These calculated values have been blurred a little, so none is exact

| compound | symmetry | system | method | remark | result |
|---|---|---|---|---|---|
| m-hafnium oxide | - | complex of nitrogen on the oxygen site and magnesium on the hafnium site (N(O)–Mg(Hf)) | approximate HSE06 hybrid DFT | the host may rearrange around Mg_Hf–N_O(+5); Mg_Hf–N_O(+5) may not be converged; the host may rearrange around Mg_Hf(+1) | pair binding energy (Mg(Hf) (q = +1) + N(O) (q = +4) → (Mg(Hf)–N(O)) (q = +5), positive means attraction) 2.2 eV |
| zircon-type hafnium silicate | - | complex of titanium on the hafnium site and fluorine on the oxygen site (Ti(Hf)–F(O)) | approximate HSE06 hybrid DFT | - | pair binding energy (F(O) (q = +1) + Ti(Hf) (q = 0) → (F(O)–Ti(Hf)) (q = +1), positive means attraction) 0.24 eV |
| monoclinic ZrO2 | P21/c | Ga on Zr's site next to Hf on Zr's site | approximate HSE06 hybrid DFT | - | pair binding energy (neutral defects, positive means attraction) 0.2 eV |
| wurtzite gallium nitride | - | complex of a gallium self-interstitial and magnesium on the gallium site (Gaᵢ–Mg(Ga)) | approximate HSE06 hybrid DFT | Mg_Ga–Ga_i(+2) has rearranged away from the named sites | pair binding energy (Mg(Ga) (q = -1) + Gaᵢ (q = +3) → (Mg(Ga)–Gaᵢ) (q = +2), positive means attraction) 4.09 eV |
| 2H-aluminum nitride | - | complex of scandium on the aluminum site and beryllium on the aluminum site (Sc(Al)–Be(Al)) | approximate HSE06 hybrid DFT | - | pair binding energy (Be(Al) (q = -1) + Sc(Al) (q = 0) → (Be(Al)–Sc(Al)) (q = -1), positive means attraction) -0.04 eV |
| HZO | No. 7 | complex of magnesium on the hafnium site and carbon on the oxygen site (Mg(Hf)–C(O)), ordered mixed crystal | approximate HSE06 hybrid DFT | the host may rearrange around C_O(+4) | pair binding energy (C(O) (q = +4) + Mg(Hf) (q = -2) → (C(O)–Mg(Hf)) (q = +2), positive means attraction) 2.99 eV |
| cubic yttrium oxide | - | complex of zirconium on the yttrium site and aluminum on the yttrium site (Zr(Y)–Al(Y)) | approximate HSE06 hybrid DFT | - | pair binding energy (neutral defects, positive means attraction) -0.01 eV |
| β-gallium oxide | No. 12 | complex of a gallium-site vacancy and aluminum on the gallium site (V(Ga)–Al(Ga)) | approximate HSE06 hybrid DFT | the host may rearrange around Al_Ga–v_Ga(-2); Al_Ga–v_Ga can rearrange into a lower defect; the host may rearrange around v_Ga(-2); v_Ga can rearrange into a lower defect | pair binding energy (Al(Ga) (q = 0) + V(Ga) (q = -2) → (Al(Ga)–V(Ga)) (q = -2), positive means attraction) -0.23 eV |